ML estimates for real and hypothetical materials (not simulated directly)

With ML-r2SCAN+D4, we obtain for monoclinic TlSbS2 [No. 12] an estimated bandgap of 0.86 eV.
Calculations on monoclinic Zr34Co22PdRu7 [No. 12] with ML-DFT (r2SCAN) yield a modulus of rigidity of 66 GPa.